# Approximate values from a learned model (not first-principles results)

Calculations on the Ru host with Ta solute at T = 550 K with ML-r²SCAN yield a free energy of segregation to grain boundaries of -0.3 eV.
Calculations on the interface of MgxZn1−xO (x = 0.3125) with AlN grown on Cd0.1875Zn0.8125O(0001) with ML-HSE06+SOC (remark: this method failed a lab check) yield an electron barrier from the first layer into the second of 1.2 eV.
With ML-r²SCAN, we obtain for Hf1 Ir2 O18 Sr4 Zr3 (space group R3, #146) a static dielectric constant of 41.
With ML-r2SCAN+rVV10, we obtain for LiMnO4·3H2O (space group P63mc, #186) (remark: without LO-TO splitting) a highest zone-center phonon frequency of 3763 cm-1.
Calculations on the neutral v_W defect in C8 N8 Ni2 W1 (space group I4/mcm, #140) (tungsten chemical potential at its upper limit) with ML-r²SCAN yield a formation energy of 7.0 eV.
Calculations on Co1 Pt2 Si6 (space group P-3m1, #164) with ML-r²SCAN yield a bulk modulus of 173 GPa.
With ML-r2SCAN+rVV10, we obtain for In-Si-Ge glass (15 at.% Si and 4 at.% Ge, balance In) (remark: a learned potential made the glass) a Young's modulus of 42 GPa.
With ML-r2SCAN with hybrid band edges, we obtain for the a-Ho0.7Ta0.3O1.8/GaN interface (remark: a learned potential made the glass; this method failed a lab check; 4f levels left out) an electron barrier of 1.6 eV.
Calculations on B3 C5 Li4 (space group P63/mmc, #194) with ML-r²SCAN yield a phonon-limited resistivity at 300 K of 10 μΩ cm.
Calculations on an isolated Rh solute atom in Sn (space group I41/amd, #141) with ML-r²SCAN yield a heat of solution from its element of -0.4 eV.
Calculations on an isolated La solute atom in body-centered cubic Nb with ML-r²SCAN yield a heat of solution from its element of 2.0 eV.
With ML-r²SCAN, we obtain for As8 Be1 Ca1 Ga2 Mg1 Sn3 (space group P-1, #2) a formation energy of -0.4 eV/atom.
Calculations on Ag1 C2 N3 (space group P3121, #152) with ML-r²SCAN yield a shear modulus of 7 GPa.
With ML-r²SCAN, we obtain for a (210) slab of Mo8 O12 Sr1 (space group P4/mnc, #128) a surface energy of 1.6 J/m2.
With ML-r²SCAN, we obtain for a NbPtSi/AlGaAs2 (110) Schottky contact an interface energy of 1.2 J/m².
Calculations on a (100) slab of Ag1 Al2 O4 (space group Pnnm, #58) (from the bulk band edges) with ML-r²SCAN yield an ionization energy of 6.2 eV.